Machine-learning estimates for possibly hypothetical materials.

At the ML-r²SCAN level, BaDyAgSe3 (Cmcm, No. 63) shows an elastic constant (C44) of 15.6 GPa.